These calculated values have been blurred a little, so none is exact

We ran approximate DFT-r2SCAN on copper interstitial migration in bixbyite indium oxide (charge state +2, unpaired electrons: 1) and found that its Em (3D) is 0.79 eV.

When bromine interstitial migration in ordered crystalline IGZO (charge state +1) is calculated with approximate DFT-r2SCAN, the migration barrier Em in the [0 1 0] direction is 1.1 eV.